Estimates, from a fitted model

For each compound: ML-estimated linear thermal expansivity [10⁻⁶/K]; ML-estimated Debye temperature θ_D [kelvins]; ML-estimated formation enthalpy [eV/atom]; ML-estimated volume per atom [Å³]
DyNbS4 10, 288, -1.56, 21
Ti2RuC 8.0, 510, -0.67, 12.8
O6 Sm2 Sr3 12, 376, -3.39, 16.6
InGaMoO6 (P-31c) 9, 463, -1.97, 11.4
Cu0.03Ca0.97SO4 11, 443, -2.41, 13.0
Si1 Zr3 8, 312, -0.63, 20
La2 Sb2 Sr1 13, 203, -1.19, 34
Ti0.85Co0.15HfF6.5 3.3, 339, -3.73, 15.9
VBi(SO4)2 13, 338, -1.65, 13.0
Hf3SiC2 7.7, 461, -0.99, 14.3
Y0.7624Sm0.0156Lu0.219Yb0.003VO4 4.6, 449, -3.18, 13.3
Al2 O7 Ti2 6.1, 680, -3.32, 11.2
BaAgI3 28, 118, -1.40, 38
Nd1 O2 Ta1 8, 339, -2.74, 14.3
cobaltic oxide (Co2O3) 8, 619, -1.27, 9.0
Mn0.97Mg0.0194Ni0.0006Ca0.01SiO3 10, 559, -2.77, 11.5
Ba2 F2 O4 S1 21, 281, -3.03, 15.6
CrNiO2 9, 502, -1.70, 10.2
Sn0.2Ge0.8 6.2, 309, 0.02, 25
LaGa2Rh1.96Ir0.04 11, 216, -0.82, 18.7
arsenic pentachloride (AsCl5) 32, 149, -0.59, 29
Gd2 Tm1 12, 180, -0.09, 32
Mg1 O9 Sr3 V2 11, 490, -3.05, 12.6
Co4 O4 Si1 12, 482, -1.56, 10.5